Estimated by a model fitted to DFT

surrogate r²SCAN+rVV10 run on Mo2C(111) (Pbcn)/Mo3Ge(100) (Pm-3n) finished: W_sep = 4.81 J/m²
surrogate r²SCAN+rVV10 run on Ni3Si(110) (Pm-3m)/Al(100) (Fm-3m) finished: W_sep = 4.55 J/m²
surrogate r²SCAN+rVV10 run on Pm-3m CuAu3(111) on P63/mmc CuS(0001) finished: W_sep = 1.52 J/m²
surrogate r²SCAN+rVV10 run on Fm-3m Tl2PtCl6(100) on P42/mnm MgSb2O6(100) finished: W_sep = 0.25 J/m²
surrogate r²SCAN+rVV10 run on KLaTe2(10-14) (R-3m)/SrCaGe(100) (Pnma) finished: W_sep = 0.64 J/m²
surrogate r²SCAN+rVV10 run on TiAl3(101) (I4/mmm)/NiGe(001) (Pnma) finished: W_sep = 3.14 J/m²
surrogate r²SCAN+rVV10 run on NbP(101) (I41md)/Sc2O2S(0001) (P63/mmc) (remark: this method failed a lab check: work of separation) finished: W_sep = 0.99 J/m²
surrogate r²SCAN+rVV10 run on NbIr(100) (P4/mmm)/Nb5B6(010) (Cmmm) finished: W_sep = 5.11 J/m²